Machine-learning estimates, not calculations

| Formula | Method | Separation work [J/m2] |
|---|---|---|
| Pm-3m RuAl(100) on P63/mmc RhTe(10-10) | estimated r2SCAN+rVV10 | 2.8 |